A fitted model's guesses (not calculations).

When a cubic CuCl(110)/cubic SrTiO3(110) heterostructure is calculated with ML-r²SCAN+rVV10 with HSE06 band edges, the conduction band offset E_c(CuCl) − E_c(SrTiO3) is 1.01 eV.
When a cubic Cu3TaS4(110)/cubic Sc2O3(100) heterostructure is calculated with ML-r²SCAN+rVV10 with HSE06 band edges, the conduction band offset E_c(Cu3TaS4) − E_c(Sc2O3) is -0.83 eV.
When a tetragonal Ba2ZrO4(001)/monoclinic As2Te3(100) heterostructure is calculated with ML-r²SCAN+rVV10 with HSE06 band edges, the conduction band offset E_c(Ba2ZrO4) − E_c(As2Te3) is 2.82 eV.
We ran ML-r²SCAN+rVV10 with HSE06 band edges on a tetragonal PrSF(001)/monoclinic TaON(100) heterostructure (remark: 4f levels left out) and found that its conduction band offset E_c(PrSF) − E_c(TaON) is -0.55 eV.
When a cubic AgCl(100)/tetragonal HfO2(101) heterostructure is calculated with ML-r²SCAN+rVV10 with HSE06 band edges, the conduction band offset E_c(AgCl) − E_c(HfO2) is -2.35 eV.
When I-43d Bi4Si3O12(110) on P42/mnm SnO2(100) is calculated with ML-r²SCAN+rVV10 with HSE06 band edges, the conduction band offset E_c(Bi4Si3O12) − E_c(SnO2) is 2.98 eV.
When Fm-3m LiBr(110) on R3m GeTe(11-20), fit 2 is calculated with ML-r²SCAN+rVV10 with HSE06 band edges, the conduction band offset E_c(LiBr) − E_c(GeTe) is 2.86 eV.
When a tetragonal Rb2HgO2(001)/rhombohedral RbLaO2(10-14) heterostructure is calculated with ML-r²SCAN+rVV10 with HSE06 band edges, the conduction band offset E_c(Rb2HgO2) − E_c(RbLaO2) is -2.01 eV.
When an orthorhombic Ag2GeO3(001)/orthorhombic Ca3GeO(110) heterostructure is calculated with ML-r²SCAN+rVV10 with HSE06 band edges, the conduction band offset E_c(Ag2GeO3) − E_c(Ca3GeO) is -0.83 eV.
When a hexagonal LiO(10-10)/rhombohedral InSe(0001) heterostructure is calculated with ML-r²SCAN+rVV10 with HSE06 band edges, the conduction band offset E_c(LiO) − E_c(InSe) is 3.69 eV.
We ran ML-r²SCAN+rVV10 with HSE06 band edges on a rhombohedral AgScO2(0001)/cubic SrSe(100) heterostructure, lattice match 2 and found that its conduction band offset E_c(AgScO2) − E_c(SrSe) is 1.08 eV.
We ran ML-r²SCAN+rVV10 with HSE06 band edges on a monoclinic Sb2AsS2(20-1)/tetragonal GeO2(110) heterostructure and found that its conduction band offset E_c(Sb2AsS2) − E_c(GeO2) is 0.60 eV.